{"formula": "amorphous Se-Ge-Ga-Ta (27 at.% Ge, 17 at.% Ga and 15 at.% Ta, balance Se)", "xc": "ML-r2SCAN+D3", "remark": "a learned potential made the glass", "formation energy [eV atom⁻¹]": -0.49}
{"formula": "In0.375Ga0.625As0.8125Sb0.1875–In0.4375Al0.1875Ga0.375As0.875Sb0.125 heterointerface grown on GaAs0.55P0.45(110)", "xc": "ML-HSE06 + spin-orbit coupling", "remark": "this method failed a lab check", "conduction-band offset (second layer minus the first layer) [eV]": 0.08}
{"formula": "ordered NiGe0.5Si1.5", "sg": "R-3m", "case": "(0001) surface", "xc": "ML-r2SCAN meta-GGA", "surface energy σ [J m⁻²]": 0.89}
{"formula": "I4/mcm SrS2(112) on Pbcn Rh2O3(001)", "xc": "ML-r2SCAN+rVV10", "remark": "this method failed a lab check", "work of separation [J m⁻²]": 1.82}